# Values estimated by a neural network for known or invented materials

At the ML-r2SCAN+rVV10 level, Bi₂OS₂ in C2/m shows a predicted hydrostatic deformation potential of the lowest direct gap (dE/d ln V) of 1.88 eV.